Task: estimate the ML-DFT (r2SCAN) result for TiNbVO₆ (P2₁).
Answer: mean linear thermal expansion at 300 K 6 ppm/K

Task: estimate the ML-DFT (r2SCAN) result for Nd₃AlN₄ (R-3m).
Answer: mean linear thermal expansion at 300 K 10 ppm/K

Q: What does ML-r2SCAN, quasi-harmonic to first order give for lutetium scandate (Cmcm)?
A: The mean linear thermal expansion at 300 K by r2SCAN is 9 10⁻⁶/K.

Task: estimate the ML-r2SCAN, quasi-harmonic to first order result for Nb₄WSi₃ (I4/mcm).
Answer: mean linear thermal expansion at 300 K by r2SCAN 6 10⁻⁶/K

Task: estimate the ML-r2SCAN, quasi-harmonic to first order result for Hf₄NbAl (P2₁/m).
Answer: mean linear thermal expansion at 300 K by r2SCAN 7 10⁻⁶/K

Q: What does ML-r2SCAN, quasi-harmonic to first order give for Ba₂La₂VCrS₉ (Cm)?
A: The mean linear thermal expansion at 300 K by r2SCAN is 15 10⁻⁶/K.

Task: estimate the ML-r2SCAN, quasi-harmonic to first order result for Pd2Au2Al (I4/mmm).
Answer: mean linear thermal expansion at 300 K by r2SCAN 14 10⁻⁶/K

Q: What does ML-DFT (r2SCAN) give for Sc₄Si₂O (I4/mmm)?
A: The mean linear thermal expansion at 300 K is 12 ppm/K.

Task: estimate the ML-r2SCAN, quasi-harmonic to first order result for Mg₃Cu₃Al₂ (P4/mmm).
Answer: mean linear thermal expansion at 300 K by r2SCAN 19 10⁻⁶/K

Task: estimate the ML-r2SCAN, quasi-harmonic to first order result for Ra₂HfZrO₆ (Fm-3m).
Answer: mean linear thermal expansion at 300 K by r2SCAN 7 10⁻⁶/K

Task: estimate the ML-DFT (r2SCAN) result for Ca₇LaPt₂ (C2).
Answer: mean linear thermal expansion at 300 K 15 ppm/K

Q: What does ML-DFT (r2SCAN) give for BaCoGe (I4/mmm)?
A: The mean linear thermal expansion at 300 K is 15 ppm/K.

Q: What does ML-r2SCAN, quasi-harmonic to first order give for BaRh₁₂ (I4/mmm)?
A: The mean linear thermal expansion at 300 K by r2SCAN is 9 10⁻⁶/K.

Task: estimate the ML-r2SCAN, quasi-harmonic to first order result for copper monotelluride (P6₃/mmc).
Answer: mean linear thermal expansion at 300 K by r2SCAN 18 10⁻⁶/K

Q: What does ML-r2SCAN, quasi-harmonic to first order give for Ca₅Zn₃₅Ag₂₈Pt₇Rh₃ (P-31m)?
A: The mean linear thermal expansion at 300 K by r2SCAN is 17 10⁻⁶/K.

Task: estimate the ML-r2SCAN+rVV10, quasi-harmonic to first order result for Ca₉Sb₃MoN₃ (P4).
Answer: mean linear thermal expansion at 300 K by r2SCAN 13 10⁻⁶/K

Task: estimate the ML-r2SCAN, quasi-harmonic to first order result for Rb₅Ge₂O₆ (C2/c).
Answer: mean linear thermal expansion at 300 K by r2SCAN 22 10⁻⁶/K

Task: estimate the ML-r2SCAN+rVV10, quasi-harmonic to first order result for Ba₂Tm₄Se₃S₅ (R3).
Answer: mean linear thermal expansion at 300 K by r2SCAN 10 10⁻⁶/K

Task: estimate the ML-r2SCAN+rVV10, quasi-harmonic to first order result for Np2Te9As3P5S8 (R-3).
Answer: mean linear thermal expansion at 300 K by r2SCAN 17 10⁻⁶/K

Task: estimate the ML-r2SCAN, quasi-harmonic to first order result for Hf₃ZrTa₂Al₂ (Pm).
Answer: mean linear thermal expansion at 300 K by r2SCAN 7 10⁻⁶/K

Q: What does ML-DFT (r2SCAN) give for Ru6Co6C (Fd-3m)?
A: The mean linear thermal expansion at 300 K is 9 ppm/K.

Task: estimate the ML-r2SCAN, quasi-harmonic to first order result for Sc₅Ta₃MnGe₈C₃ (Pmm2).
Answer: mean linear thermal expansion at 300 K by r2SCAN 9 10⁻⁶/K

Q: What does ML-r2SCAN, quasi-harmonic to first order give for Ni2CuZn (Pmma)?
A: The mean linear thermal expansion at 300 K by r2SCAN is 13 10⁻⁶/K.

Task: estimate the ML-r2SCAN, quasi-harmonic to first order result for ScSbO4 (P21/c).
Answer: mean linear thermal expansion at 300 K by r2SCAN 4 10⁻⁶/K